* potassium arsenide K2As3 in P4332, cubic: ML-HSE high-frequency relative permittivity 5.70
* C2O6RaSr in P321, trigonal: ML-r²SCAN high-frequency relative permittivity 2.67
* Cs8NaErMg3F18 in P-1: ML-r²SCAN high-frequency dielectric constant ε_∞ (r2SCAN) 2.20
* cadmium aluminum protactinium oxide Cd2AlPaO6 in P21/c, monoclinic: ML-HSE high-frequency relative permittivity 4.33
* Mg2Be3Te5 in P21: ML-r²SCAN high-frequency dielectric constant ε_∞ (r2SCAN) 6.06
* Ag3VTe4 in P-43m: ML-r²SCAN high-frequency dielectric constant ε_∞ (r2SCAN) 8.1
* Cl3La2N in Pbcn, orthorhombic: ML-r²SCAN high-frequency relative permittivity 4.22
* C7H8CdN4O5S in P21, monoclinic: ML-r²SCAN high-frequency relative permittivity 2.80
* Al6Au7Ba9LaO17 in P-1, triclinic: ML-HSE high-frequency relative permittivity 5.12
* SrBiGaTiO6 in Pm: ML-r2SCAN0 high-frequency relative permittivity 4.52
* B2H3C4Cl15 in Pbca, orthorhombic: ML-HSE high-frequency relative permittivity 2.58
* BeCdSSe in P3m1, trigonal: ML-r²SCAN high-frequency dielectric constant ε_∞ (r2SCAN) 5.77
* indium hafnium oxide In2HfO5 in Cmcm, orthorhombic: ML-HSE high-frequency relative permittivity 3.68
* AsBaCa3KO9Ti in P-1, triclinic: ML-HSE high-frequency relative permittivity 3.39
* Ag3BeMg3NaSb4 in Pc, monoclinic: ML-r²SCAN high-frequency relative permittivity 14.6
* copper titanium telluride Cu4TiTe4 in P-43m, cubic: ML-HSE high-frequency relative permittivity 9.6
* INa2O9Ta2Tl in P3, trigonal: ML-HSE high-frequency relative permittivity 4.13
* Ge2O2PtRb6S6 in P-1, triclinic: ML-HSE high-frequency relative permittivity 3.40
* BP (boron monophosphide) in Fmm2, orthorhombic: ML-r2SCAN and r2SCAN+rVV10 high-frequency relative permittivity 8.8
* AsCoP in P21/c, monoclinic: ML-HSE high-frequency relative permittivity 20.8
* protactinium zirconium molybdenum oxide PaZrMoO6 in P-31c, trigonal: ML-HSE high-frequency relative permittivity 4.91
* SrB2O4 (strontium metaborate) in Pbcn, orthorhombic: ML-HSE06, on the structure from r2SCAN electronic contribution to the relative permittivity at the HSE06 level 2.57
* Ba2SbO2SI in P21/m: ML-HSE high-frequency relative permittivity 4.15
* thorite (thorium(IV) silicate): ML-HSE06, on the structure from r2SCAN electronic contribution to the relative permittivity at the HSE06 level 3.42
* TlAsWO6 in P42nm: ML-HSE high-frequency relative permittivity 4.71
* rhodium tin fluoride RhSnF7 in Pnna, orthorhombic: ML-HSE high-frequency relative permittivity 2.53
* Ca6Cd5Na9O23Sb3 in P-4n2, tetragonal: ML-r²SCAN high-frequency relative permittivity 3.57
* silver palladium chromium sulfide Ag2PdCr2S6 in P21, monoclinic: ML-HSE high-frequency relative permittivity 9.8
* calcium gold fluoride CaAu2F6 in P-1, triclinic: ML-HSE high-frequency relative permittivity 3.08
* AlInSeTe3Zn in P1, triclinic: ML-r2SCAN and r2SCAN+rVV10 high-frequency relative permittivity 7.69
* C5H7N2O3PZn in P21/c, monoclinic: ML-r2SCAN and r2SCAN+rVV10 high-frequency relative permittivity 2.83
* GdRhF6 in Pmc21: ML-HSE high-frequency relative permittivity 2.61